Learned estimates of DFT results for possibly hypothetical materials

| Formula | Method | Remark | Result |
|---|---|---|---|
| Sc0.9Ca0.1O1.45/gallium nitride | ML-r²SCAN with hybrid band edges | a learned potential made the glass; this method failed a lab check | conduction band offset (CBO, Sc0.9Ca0.1O1.45 minus GaN) 1.74 eV |
| amorphous Ga0.9Cu0.1O1.45 on GaN | ML-r²SCAN with hybrid band edges | a learned potential made the glass; this method failed a lab check | conduction band offset (CBO, Ga0.9Cu0.1O1.45 minus GaN) 0.34 eV |
| amorphous Ti0.7Sc0.3O1.13N0.48 on GaN | ML-r²SCAN with hybrid band edges | a learned potential made the glass; this method failed a lab check | conduction band offset (CBO, Ti0.7Sc0.3O1.13N0.48 minus GaN) 0.26 eV |
| aluminum niobate/silicon | ML-r²SCAN with hybrid band edges | a learned potential made the glass; this method failed a lab check | conduction band offset (CBO, AlNbO4 minus Si) 0.45 eV |
| Be0.9Ga0.1O1.05/Si3Ge | ML-r²SCAN with hybrid band edges | a learned potential made the glass; this method failed a lab check | conduction band offset (CBO, Be0.9Ga0.1O1.05 minus Si3Ge) 2.50 eV |
| HfxTi1−xO2 (x = 0.9)/gallium nitride | ML-r²SCAN with hybrid band edges | a learned potential made the glass; this method failed a lab check | conduction band offset (CBO, Hf0.9Ti0.1O2 minus GaN) 1.55 eV |
| amorphous Al0.7Nd0.3O1.5 on Ga2AsP | ML-r²SCAN with hybrid band edges | a learned potential made the glass; this method failed a lab check; 4f levels left out | conduction band offset (CBO, Al0.7Nd0.3O1.5 minus Ga2AsP) 1.85 eV |
| Dy0.7Ti0.3O1.65/gallium nitride | ML-r²SCAN with hybrid band edges | a learned potential made the glass; this method failed a lab check; 4f levels left out | conduction band offset (CBO, Dy0.7Ti0.3O1.65 minus GaN) 1.33 eV |